Machine-learning estimates, not calculations

polar orthorhombic HfO2, O_Hf-Y_Hf complex by ML-predicted HSE06 → binding energy (positive if they attract) (O_Hf(0) + Y_Hf(-1) → O_Hf–Y_Hf(-1)) 0.53 eV